Estimates from a network trained on simulations for possibly hypothetical materials:

Formula & Symmetry & Functional & Estimated band-gap energy [eV] \\
\hline
Ba28Y3Se25 (barium yttrium selenide) & R-3m, rhombohedral & ML-HSE06 & 0.00 \\
MgZnHgSe3 (magnesium zinc mercury selenide) & P1, triclinic & ML-HSE06 & 1.89 \\